# A fitted model's guesses (not calculations)

ML-r2SCAN+rVV10 run on C₇H₅O₂I (space group No. 4) finished: m_h* = 4.8 m₀
ML-r2SCAN+U run on Sr₆Ca₃Ta₂Nb₄O₂₄ (space group No. 4) (remark: without LO-TO splitting) finished: maximum zone-center phonon frequency (no LO-TO splitting) = 880 cm⁻¹
ML-DFT-r2SCAN run on RuW/amorphous Al₂O₃ gate stack (remark: a learned potential made the glass; this method failed a lab check) finished: WF_eff = 4.25 eV
ML-r2SCAN with hybrid band edges run on amorphous Sc₀.₇Al₀.₃O₁.₅ on InAlAs₂ (remark: a learned potential made the glass; this method failed a lab check) finished: ΔE_c (insulator relative to the semiconductor) = 1.96 eV
ML-r2SCAN with HSE06 band edges run on KRaEuWO₆ (space group No. 216), C replacing O (C_O) (remark: further charges may be stable) finished: (+/0) CTL above the VBM = 2.23 eV
ML-DFT-r2SCAN run on Pd₃Pb in contact with AlN(101̄0) finished: interfacial energy γ = 2.17 J/m²
ML-RPBE run on Ni2ZrSi (space group P63/mmc), (0001) surface finished: ΔE_ads(COOH) at the RPBE level = -2.13 eV
ML-HSE06+SOC run on GaAs0.9375Sb0.0625/Ge0.875Sn0.125 on GaAs(001) (remark: this method failed a lab check) finished: conduction band discontinuity ΔE_c (positive if higher in the second layer) = -0.07 eV
ML-DD-RSH-CAM run on BaSn₂O₃ (space group No. 15), Ca replacing Sn (Ca_Sn) (remark: further charges may be stable) finished: (+/0) CTL above the VBM = 0.11 eV
ML-r2SCAN+rVV10 run on non-crystalline Hf₀.₈₅Nb₀.₁₅O₂.₀₇₅ (remark: a learned potential made the glass) finished: modulus of elasticity = 141 GPa
ML-r2SCAN on a learned potential's paths run on Ba₂Pd(OH)₆ (space group No. 14), H vacancy diffusion, ion charge: 2, path: the easiest finished: activation energy for migration = 0.77 eV
an ML model of the study of adsorption in HSE06+D4 (starting from r2SCAN's structures) run on Ir₆Y₅Si (space group No. 71), (1 2 1) surface plane finished: ΔE_ads(NH₃) at the HSE06-D4 level = -1.19 eV
ML-DFT-r2SCAN run on HfZrOs₂ (space group No. 225) finished: bulk modulus = 230 GPa
ML-DFT-r2SCAN run on EuGa2Fe3Pt5 (space group C2/m) finished: Drude plasma frequency = 3.11 eV
ML-DFT-r2SCAN run on RuBi₂ (space group No. 14) finished: κ_L (avg., isotopically pure, 300 K, r2SCAN-BTE) = 6.0 W/(m K)
ML-DFT-r2SCAN run on Y₅In₁₂As₄S₂₈ (space group No. 174) finished: intraband plasma energy at the r2SCAN level = 0.87 eV
ML-r2SCAN+rVV10 run on amorphous Ta59Mg41 oxide (remark: a learned potential made the glass) finished: modulus of elasticity = 107 GPa
ML-r2SCAN with HSE06 band edges run on TaPd₂ in contact with CdZnTe₂(001) (remark: this method failed a lab check) finished: n-SBH = 0.79 eV
ML-DFT-HSE06 run on K2(OH)Cl (space group P21/m), (012) surface, from the bulk band edges finished: ionization energy = 6.00 eV
ML-r2SCAN+rVV10 run on PbFCl-type LaSF(001) with a rhombohedral Bi₃Se₄(0001) overlayer (remark: this method failed a lab check) finished: interface separation energy = 0.34 J/m²
ML-DFT-r2SCAN run on TlCoZrS₃ (space group No. 11) finished: average electron effective mass = 1.16 m₀
ML-r2SCAN+rVV10 with HSE06 band edges run on Cr(110)–1L BiOBr interface (remark: this method failed a lab check) finished: n-SBH = -0.58 eV
ML-DFT-r2SCAN run on BaLa₂F₈ (space group No. 123) finished: predicted band gap = 7.01 eV
ML-r2SCAN+rVV10 run on amorphous Ni54Si46 oxynitride with 22% N (remark: a learned potential made the glass) finished: modulus of elasticity = 102 GPa
ML-r2SCAN with HSE06's shift run on non-crystalline Ge₅S₃₅Se₅₄W₆ (remark: a learned potential made the glass; this method failed a lab check) finished: predicted Tauc gap energy E_T = 1.63 eV
ML-r2SCAN+rVV10 run on Ca₅SeO₄ (space group No. 87), temperature: 300 finished: κ_L (avg., isotopically pure, 300 K, r2SCAN-BTE) = 9.4 W/(m K)
ML-DFT-r2SCAN run on amorphous Zn51Al29Mg20 oxide (remark: a learned potential made the glass) finished: ε(0) = 10.3
ML-DFT-r2SCAN run on Ca2PbGe2 (space group P4/mbm) finished: shear modulus = 28.4 GPa
ML-DFT-r2SCAN run on amorphous Si63Lu33B4 oxynitride with 46% N (remark: a learned potential made the glass) finished: ε(0) = 10.0
ML-DFT-r2SCAN run on YFe5B2 (space group P-4m2), neutral B vacancy, B-rich finished: E_form = 1.95 eV
ML-DFT-r2SCAN run on Lu₂IrB₂ (space group No. 127) finished: intrinsic resistivity at 300 K = 25.3 micro-ohm cm
ML-r2SCAN+rVV10 run on Be3TeSe2 (space group Cmc21) finished: E_f = -0.75 eV per atom